Learned estimates of DFT results for known or invented materials

[ML-r2SCAN] AgZn2AlO4 (Pmn21): average lattice thermal conductivity κL at room temperature without isotope scattering (Boltzmann transport equation, r2SCAN) = 3.7 W/m-K
[ML-r2SCAN+rVV10] amorphous In41Si34Zn25 oxide (remark: a learned potential made the glass): Young's modulus (Y) = 89 GPa
[ML-r2SCAN] trigonal Bi8CF6 (P-3): formation energy per atom = -1.30 eV per atom
[ML-r2SCAN] In2AsP (I-42d), (310) surface: surface formation energy = 0.76 J/m^2